Surrogate-model predictions for real and hypothetical materials:

ML-HSE06 gives amorphous Si50Al26Y24 oxide (remark: a learned potential made the glass) a predicted gap with tail states of 5.7 eV. ML-HSE06 gives amorphous Te oxynitride with 27% N (remark: a learned potential made the glass) a predicted gap with tail states of 2.6 eV. ML-HSE06 gives amorphous Ti50Sc40Si10 oxide (remark: a learned potential made the glass) a predicted gap with tail states of 4.2 eV. ML-r2SCAN+D3 gives amorphous Ti25Sb43Te32 (remark: a learned potential made the glass) a predicted gap without tail states of 1.3 eV. ML-r2SCAN+D3 predicts that a-Te-Si-Ge-Se (39 at.% Si, 17 at.% Ge and 4 at.% Se, balance Te) (remark: a learned potential made the glass) has a predicted gap without tail states of 1.2 eV. ML-r2SCAN+D3 gives a-Se-Ga-Ge (18 at.% Ga and 6 at.% Ge, balance Se) (remark: a learned potential made the glass) a predicted gap without tail states of 1.4 eV. ML-r2SCAN predicts that amorphous strontium silicon aluminum oxide (Sr0.43Si0.34Al0.23O1.455) (remark: a learned potential made the glass) has a predicted gap with tail states of 4.2 eV. ML-r2SCAN+D3 gives a-As-Se-S-Ge (29 at.% Se, 11 at.% S and 3 at.% Ge, balance As) (remark: a learned potential made the glass) a predicted gap without tail states of 1.6 eV. ML-r2SCAN+D3 predicts that amorphous Si25Te75 (remark: a learned potential made the glass) has a predicted gap without tail states of 1.2 eV. ML-HSE06 gives a-Se-Ga-Si (26 at.% Ga and 18 at.% Si, balance Se) (remark: a learned potential made the glass) a predicted gap without tail states of 2.6 eV. ML-HSE06 predicts that a-Si25.8Mg11.4Ti2O48.7N12.2 (remark: a learned potential made the glass) has a predicted gap with tail states of 3.8 eV. ML-r2SCAN gives a-Si22.1Mg12.6Ta3.4O55.1N6.8 (remark: a learned potential made the glass) a predicted gap with tail states of 3.5 eV. ML-r2SCAN+D3 predicts that amorphous Ge35Sb10S55 (remark: a learned potential made the glass) has a predicted gap without tail states of 1.8 eV. ML-HSE06 predicts that a-Se-Sb-Ge-S (33 at.% Sb, 17 at.% Ge and 10 at.% S, balance Se) (remark: a learned potential made the glass) has a predicted gap without tail states of 1.7 eV. ML-r2SCAN gives a-Si-Y-Ta-O (cation ratio Si:Y:Ta = 81:11:8) (remark: a learned potential made the glass) a predicted gap with tail states of 4.4 eV. ML-r2SCAN gives amorphous lanthanum tantalum silicon oxide (La0.59Ta0.27Si0.14O1.84) (remark: a learned potential made the glass) a predicted gap with tail states of 4.2 eV. ML-HSE06 gives a-Se-Ge-Ga (38 at.% Ge and 8 at.% Ga, balance Se) (remark: a learned potential made the glass) a predicted gap without tail states of 2.0 eV. ML-HSE06 gives a-Si34.1Mg2.2O50.3N13.4 (remark: a learned potential made the glass) a predicted gap with tail states of 4.9 eV. ML-HSE06 predicts that amorphous Sb25Ge17Ga18S40 (remark: a learned potential made the glass) has a predicted gap without tail states of 1.7 eV. ML-r2SCAN gives a-Si24.4Ta9O57.3N9.3 (remark: a learned potential made the glass) a predicted gap with tail states of 2.8 eV. ML-r2SCAN+D3 predicts that a-Ge-Se-Al (38 at.% Se and 13 at.% Al, balance Ge) (remark: a learned potential made the glass) has a predicted gap without tail states of 1.5 eV. ML-HSE06 predicts that a-Si-Sr-Sc-O (cation ratio Si:Sr:Sc = 87:10:3) (remark: a learned potential made the glass) has a predicted gap with tail states of 5.7 eV. ML-r2SCAN+D3 predicts that a-Se-Ge-As (28 at.% Ge and 20 at.% As, balance Se) (remark: a learned potential made the glass) has a predicted gap without tail states of 1.5 eV. ML-r2SCAN gives a-Y22.2Si9.7Al8.5O47.6N11.9 (remark: a learned potential made the glass) a predicted gap with tail states of 3.5 eV. ML-HSE06 predicts that a-Te-Ge-As (38 at.% Ge and 13 at.% As, balance Te) (remark: a learned potential made the glass) has a predicted gap without tail states of 1.3 eV. ML-r2SCAN gives amorphous silicon titanium strontium oxide (Si0.69Ti0.27Sr0.04O1.96) (remark: a learned potential made the glass) a predicted gap with tail states of 3.4 eV. ML-r2SCAN predicts that amorphous Si65Mg18Ta17 oxynitride with 10% N (remark: a learned potential made the glass) has a predicted gap with tail states of 3.2 eV. ML-HSE06 gives amorphous Si58Co22La20 oxide (remark: a learned potential made the glass) a predicted gap with tail states of 4.9 eV. ML-r2SCAN+D3 gives a-Te-Ga-Ge-Se (20 at.% Ga, 13 at.% Ge and 11 at.% Se, balance Te) (remark: a learned potential made the glass) a predicted gap without tail states of 1.1 eV. ML-HSE06 gives a-As-Te-Al (46 at.% Te and 6 at.% Al, balance As) (remark: a learned potential made the glass) a predicted gap without tail states of 1.4 eV. ML-HSE06 predicts that amorphous Al55Sb39Y6 oxynitride with 7% N (remark: a learned potential made the glass) has a predicted gap with tail states of 3.7 eV. ML-r2SCAN gives amorphous tantalum aluminum silicon oxide (Ta0.57Al0.28Si0.15O2.145) (remark: a learned potential made the glass) a predicted gap with tail states of 3.7 eV.